crystal & symmetry & theory & ε$_{inf}$ \\
\hline
CdCN$_{3}$H$_{6}$Cl$_{3}$ & C2/c, monoclinic & ML-r2SCAN and r2SCAN+rVV10 & 2.83 \\